Calculated results with some random noise added

Q: What does approximate hybrid DFT (HSE06) give for Nb on Hf's site next to interstitial O in monoclinic HfO2 [P21/c]?
A: The pair binding energy ((Nb_Hf–O_i)^•• from Nb_Hf^• + O_i^•, positive means attraction) is -0.02 eV.